Estimates for ideal, clean interfaces

film of hexagonal TaSi₂ (101̄0) on β-Ag₂MoO₄ (110) by estimated r2SCAN+rVV10 (remark: this method failed a lab check: work of separation) => interface separation energy 2.72 J/m²
film of trigonal CaMg₂As₂ (0001) on tetragonal Cs₂HgO₂ (101) by estimated r2SCAN+rVV10 => interface separation energy 0.8 J/m²
film of orthorhombic SrZrO₃ (001) on orthorhombic LaInO₃ (100) by estimated r2SCAN+rVV10 => interface separation energy 2.85 J/m²
film of orthorhombic LaGaO₃ (100) on monoclinic SrNb₂O₆ (010) by estimated r2SCAN+rVV10 => interface separation energy 2.08 J/m²
R-3m RbTmS2(10-11) on R-3m RbSmS2(10-11) by estimated r2SCAN+rVV10 => interface separation energy 0.62 J/m²
film of cubic LaMg (100) on C15 PrMg₂ (110) by estimated r2SCAN+rVV10 => interface separation energy 1.59 J/m²
Imm2 Cu2SnTe3(121) on P4/mmm FePd(101) by estimated r2SCAN+rVV10 => interface separation energy 1.87 J/m²
film of B2 TbMg (100) on kagome CoSn (101̄0) by estimated r2SCAN+rVV10 => interface separation energy 3.15 J/m²
film of cubic Nb₃Sn (100) on monoclinic TaSb₂ (001) by estimated r2SCAN+rVV10 => interface separation energy 3.41 J/m²
film of delafossite PtCoO₂ (0001) on cubic BaSnO₃ (100) by estimated r2SCAN+rVV10 (remark: this method failed a lab check: work of separation) => interface separation energy 3.48 J/m²
P63mc BeO(10-10) on P4bm Ba2TiSi2O8(100) by estimated r2SCAN+rVV10 => interface separation energy 1.08 J/m²
film of C40 TaGe₂ (101̄0) on tetragonal FePd (001) by estimated r2SCAN+rVV10 => interface separation energy 4.07 J/m²
film of pyrite-type PdAs₂ (111) on cubic Ir (111) by estimated r2SCAN+rVV10 => interface separation energy 3.35 J/m²
film of cubic Pd₃Sn (100) on cubic LaPt₂ (110) by estimated r2SCAN+rVV10 => interface separation energy 3.13 J/m²
W(110) on VN(110) (rock salt structure) by estimated r2SCAN+rVV10 (remark: this method has passed no lab check, and failed one on pairs that react) => work of interfacial separation per unit area 4.5 J/m²
film of cubic HfC (100) on A-type Nd₂O₃ (0001) by estimated r2SCAN+rVV10 (remark: this method failed a lab check: work of separation) => interface separation energy 1.37 J/m²
film of bcc Na (110) on Cu3Au-type PaIr₃ (100) by estimated r2SCAN+rVV10 => interface separation energy 1.88 J/m²
film of hexagonal PtSn (101̄0) on cubic Ir (100) by estimated r2SCAN+rVV10 => interface separation energy 3.34 J/m²
film of orthorhombic FeP₂ (101) on trigonal SrGeTeO₆ (112̄0) by estimated r2SCAN+rVV10 => interface separation energy 2.01 J/m²
R-3m PtCoO2(0001) on P-31c Ti6O(0001) by estimated r2SCAN+rVV10 => interface separation energy 7.81 J/m²
P4/nmm BiOBr(001) on C2/m MgMoO4(110) by estimated r2SCAN+rVV10 => interface separation energy 0.23 J/m²
Pnma Pd3B(010) on Ima2 Ca2Ga2O5(010) by estimated r2SCAN+rVV10 (remark: this method failed a lab check: work of separation) => interface separation energy 1.36 J/m²
Rh (111) bonded to LaInO₃ (100) by estimated r2SCAN+rVV10 (remark: this method failed a lab check: a work of adhesion's change between two substrates) => work of interfacial separation per unit area 1.87 J/m²
film of cubic LaH₂ (111) on tetragonal Hf₂Ge (112) by estimated r2SCAN+rVV10 => interface separation energy 2 J/m²